Learned estimates of DFT results for materials that may not exist:

CoAgCu2 (P4/mmm)
functional: ML-r²SCAN
L* value: 85